Surrogate-model predictions

{"formula": "TiSi2(001) [Cmcm] on top of hcp Lu(0001)", "xc": "ML-estimated r2SCAN+rVV10", "work of separation per unit area [J/m²]": 3.3}
{"formula": "β′-TaRu(111) on top of fcc Ac(110)", "xc": "ML-estimated r2SCAN+rVV10", "work of separation per unit area [J/m²]": 3.5}
{"formula": "Pd(111)/ilmenite-structured ZnTiO3(0001)", "xc": "ML-estimated r2SCAN+rVV10", "remark": "this method failed a lab check: a work of adhesion's change between two substrates", "interface separation energy [J/m²]": 1.3}
{"formula": "CsCl-type PrHg(100) on top of trigonal Sm2O2Se(01-11)", "xc": "ML-estimated r2SCAN+rVV10", "remark": "this method failed a lab check: work of separation", "work of separation per unit area [J/m²]": 2}